crystal	space group	method	remark	estimated gap slope with log volume [eV]
BaMg2SiSe3S	I4_1/a	ML-r²SCAN+rVV10	-	1.9
Zn2(TeO3)H2	Pnma	ML-r²SCAN+U	-	1.5
C4H4HgN6S4	C2/c	ML-r²SCAN+rVV10	-	1.6
La2YBiS5	Pnma	ML-r2SCAN	-	2.7
Hf3Mg3MnCu2S12	P-1	ML-r2SCAN	-	1.9
Mn5In2SF16	Cc	ML-r²SCAN+U	-	0.9
Fr2NaRh3F12	R-3m	ML-r2SCAN	-	-1.1
KNa3CdI3F4	P-1	ML-r2SCAN	-	0.1
Si16TeS31	C2	ML-r2SCAN	-	0.1
Mg8Al3InSb4O24	P21	ML-r²SCAN+rVV10	-	-8.0
SrMgNi(AsO4)2	P-1	ML-r²SCAN+U	-	-1.4
Ra5Ho8Ni4O21	I4/m	ML-r2SCAN	4f levels left out	2.0